Surrogate-model predictions

C on Si's site next to Sn on C's site in 4H-SiC was studied in estimated HSE06 (remark: shallow levels aren't counted), where its ε(+2/+1) referenced to the valence band edge equals 0.38 eV.

Within surrogate HSE06, the Na interstitial immediately neighbouring a single C interstitial in c-Si (remark: shallow levels aren't counted) is found to have a E(+1/0) − E_VBM of 0.59 eV.

Within surrogate HSE06, substitutional barium on the hafnium sublattice next to a H_i interstitial in hafnon, HfSiO4 (remark: shallow levels aren't counted) is found to have a location of ε(+1/-1) above the valence band edge of 1.2 eV.

The nearest-neighbour pair of the N-on-O substitution and the Mo_La substitutional defect in rhombohedral LaAlO3 was studied in ML-estimated HSE06 (remark: shallow levels aren't counted), where its +4/+2 level, VBM-referenced equals 1.13 eV.

Within ML-HSE06, substitutional C on the Zr site paired with a single Fe atom replacing Hf at nearest-neighbour distance in HfZrO4 (space group Pc) (an ordered alloy) (remark: shallow levels aren't counted) is found to have a transition level for +4/+3 relative to the VBM of 0.4 eV.

Within ML-HSE06, an Al vacancy beside Si on the N site in wurtzite AlN (space group P63mc) (remark: shallow levels aren't counted) is found to have a transition level above valence band (-3/-4) of 4.84 eV.

Within ML-predicted HSE06, an yttrium vacancy beside antimony on the yttrium site in C-type Y2O3 (remark: shallow levels aren't counted) is found to have a +3/+2 thermodynamic level (from VBM) of 0.28 eV.

Within estimated HSE06, a vacancy of Hf next to interstitial Be in o-HfO2 (space group Pca21) (remark: shallow levels aren't counted) is found to have a transition level above valence band (0/-2) of 1.52 eV.

Substitutional Fe on the In site directly beside substitutional P on the In site in InGaZnO4 (space group P2/m) (an ordered alloy) was studied in estimated HSE06 (remark: shallow levels aren't counted), where its transition level above valence band (+2/+1) equals 1.84 eV.

The Zn_Ge-O_i pair in germanium was studied in ML-estimated HSE06 (remark: shallow levels aren't counted), where its 0/-1 charge-state transition energy above the VBM equals 0.08 eV.

Within estimated HSE, an O interstitial paired with a vanadium interstitial in zinc blende InP (remark: shallow levels aren't counted) is found to have an E(2+/1+) - E_VBM of 0.66 eV.

The 1NN complex of Te substituting for O with one Hf atom in place of a host In atom in bixbyite In2O3 was studied in estimated HSE06 (remark: shallow levels aren't counted), where its +5/+3 ionization level above the VBM equals 0.5 eV.

Within ML-HSE06, Mo on Ga's site next to Sc on Ga's site in wurtzite GaN (remark: shallow levels aren't counted) is found to have a +1/0 ionization level above the VBM of 2.49 eV.

The Y-on-Sn substitution adjacent to Zn substituting for Sn in romarchite (SnO) was studied in ML-predicted HSE06 (remark: shallow levels aren't counted), where its E(+1/0) − E_VBM equals 0.15 eV.

As on Ge's site next to Zn on Ge's site in quartz-type GeO2 was studied in estimated HSE06 (remark: shallow levels aren't counted), where its +2/+1 ionization level above the VBM equals 0.1 eV.

Within ML-predicted HSE06, the B_Ga-Ba_Ga pair in β-Ga2O3 (remark: shallow levels aren't counted) is found to have a ε(+1/0) above the valence band maximum of 1.04 eV.

The first-neighbour pair formed by an extra Co atom between lattice sites and a single Fe interstitial in wurtzite BeO (space group P63mc) was studied in ML-HSE06 (remark: shallow levels aren't counted), where its transition level above valence band (-3/-5) equals 9.46 eV.

The S_C-Li_i complex in diamond was studied in ML-estimated HSE06 (remark: shallow levels aren't counted), where its energy of the 0/-1 transition above the valence band top equals 4.69 eV.

A complex of a Cu atom at an interstitial site and a Cu_i interstitial in alpha-Al2O3 (space group R-3c) was studied in surrogate HSE06 (remark: shallow levels aren't counted), where its +4/+3 thermodynamic level (from VBM) equals 2.1 eV.

The nearest-neighbour pair of substitutional Cd on the Ga site and the C_Ga substitutional defect in zinc-blende GaP was studied in estimated HSE06 (remark: shallow levels aren't counted), where its transition level above valence band (-1/-2) equals 2 eV.

Within surrogate HSE06, the nearest-neighbour configuration of F on the Te sublattice and substitutional Li on the Zn site in zinc-blende ZnTe (remark: shallow levels aren't counted) is found to have a E(0/-2) − E_VBM of 1.91 eV.

A complex of Ag at a Ge site and Mg replacing a Si atom in zinc-blende SiGe (space group F-43m) (an ordered alloy) was studied in surrogate HSE06 (remark: shallow levels aren't counted), where its -1/-2 ionization level above the VBM equals 0.75 eV.

A Sn_Si substitution paired with an extra, interstitial N atom in β-Si3N4 (space group P63/m) was studied in ML-estimated HSE06 (remark: shallow levels aren't counted), where its transition level above valence band (0/-1) equals 2.41 eV.

C on the S sublattice with one Na atom in place of a host W atom as its nearest neighbour in bulk 2H-WS2 was studied in estimated HSE06 (remark: shallow levels aren't counted), where its ε(-1/-2) − E_V equals 0.99 eV.